Estimated by a model fitted to DFT

hafnon, HfSiO4, interstitially diffusing As in charge state 0 / estimated r2SCAN / kinetic barrier to long-range diffusion 0.5 eV
wurtzite AlN, He on interstitial sites, q = +2 / ML-predicted r2SCAN / migration barrier 1.67 eV
rhombohedral LaAlO3, N_O substitutional defect adjacent to Cu occupying one La site / ML-HSE06 / binding energy for Cu_La(0) + N_O(+4) → Cu_La–N_O(+4) 1.99 eV
InP (space group F-43m), migration of interstitial Cu, zinc-blende, charge +2 / estimated r2SCAN / energy barrier for diffusion (excluding formation) 0.71 eV
corundum (Al2O3), substitutional Ba on the Al sublattice paired with Ca replacing an Al atom / ML-estimated HSE06 / pair binding energy for a Fermi level at the valence band's top 0.44 eV
Si (space group Fd-3m), interstitial W diffusion, diamond-cubic, charge +2 / ML-predicted r2SCAN / diffusion barrier 1.81 eV
cubic BAs (space group F-43m), Ag on B's site next to P on B's site / estimated HSE06 / pair binding energy (Ag_B(0) + P_B(+2) → Ag_B–P_B(+2)) 0.39 eV
4H-SiC (space group P63mc), Ni on Si's site next to interstitial Cl / surrogate HSE06 / binding energy (positive if they attract) (Fermi level at the conduction band's bottom) 0.54 eV
α-SnO (space group P4/nmm), Ga on the Sn site beside a Be atom occupying a Sn site / ML-HSE06 (remark: shallow levels aren't counted) / transition level below conduction band (0/-1) 0.37 eV
wurtzite BeO, complex of F in place of one O atom and Zn at a Be site / ML-predicted HSE06 / energy released by the reaction F_O(-1) + Zn_Be(0) → F_O–Zn_Be(-1) 2.39 eV
rutile SnO2, single Mn atom replacing Sn next to one Zn atom in place of a host Sn atom / ML-HSE06 / neutral-state association energy 1.44 eV
bixbyite Y2O3, complex of Na substituting for Y and interstitial F / surrogate HSE06 (remark: shallow levels aren't counted) / transition level above valence band (0/-1) 0.9 eV
alpha-quartz SiO2, N at a site normally held by O in the first coordination shell of the O interstitial / ML-HSE06 (remark: shallow levels aren't counted) / (+2/+1) level measured from the valence band maximum 0.43 eV
zinc-blende CdTe (space group F-43m), lanthanum on the cadmium site paired with a vacancy on the cadmium site / surrogate HSE06 (remark: shallow levels aren't counted) / transition level for +1/-1 relative to the VBM 0.36 eV
bixbyite In2O3, oxygen vacancy paired with interstitial nickel / ML-predicted HSE06 / binding energy (positive if they attract) (v_O(+2) + Ni_i(+2) → v_O–Ni_i(+4)) -1.34 eV
wurtzite ZnO, As replacing a Zn atom next to an extra, interstitial Cu atom / ML-HSE06 (remark: shallow levels aren't counted) / transition level below conduction band (+2/+1) 0.26 eV
monoclinic HfO2, interstitial Li beside F substituting for O / ML-estimated HSE06 / binding energy (attraction positive) for F_O(+1) + Li_i(+1) → F_O–Li_i(+2) -0.19 eV
Hf0.5Zr0.5O2 in hafnia's polar orthorhombic form, with Hf and Zr in alternate (001) planes, silicon on the zirconium site beside a manganese atom occupying a zirconium site / ML-estimated HSE06 (remark: shallow levels aren't counted) / (+3/+2) level measured from the valence band maximum 0.7 eV
alpha-GaN, nearest-neighbor pair of a W atom occupying a Ga site and a Fe atom occupying a Ga site / ML-HSE06 / binding energy at E_F = mid-gap 0.32 eV
zinc-blende GaSb, one Ta atom in place of a host Ga atom paired with S occupying one Sb site at nearest-neighbour distance / ML-HSE06 / binding energy (attraction positive) for S_Sb(-1) + Ta_Ga(0) → S_Sb–Ta_Ga(-1) 0.45 eV
rock-salt MgO, complex of a Ca_Mg substitution and a Zn atom occupying a Mg site / estimated HSE06 / energy gain upon Ca_Mg(0) + Zn_Mg(+2) → Ca_Mg–Zn_Mg(+2) 0.07 eV
AlAs (space group F-43m), W_Al + V_Al complex in charge state 0, zinc-blende / ML-r2SCAN / long-range migration barrier 2.15 eV
tungstenite (WS2) (space group P63/mmc), extra Fe atom between lattice sites directly beside Nb at a site normally held by W / ML-HSE06 / binding energy evaluated at mid-gap 0.69 eV
cuprite (Cu2O), 1NN complex of the Al_Cu substitutional defect with the Zn-on-Cu substitution / surrogate HSE06 / binding energy of the 0 complex 0.22 eV